Estimates for ideal, clean interfaces

surrogate r2SCAN+rVV10 run on YGa₂(10-11) [P6/mmm] grown on Bi₂S₃(100) [Pnma] (remark: this method failed a lab check: work of separation) finished: work of separation per unit area = 1.11 J m⁻²
surrogate r2SCAN+rVV10 run on Nb₃Au(110) [Pm-3n] grown on Al(110) [Fm-3m] finished: work of separation per unit area = 3.9 J m⁻²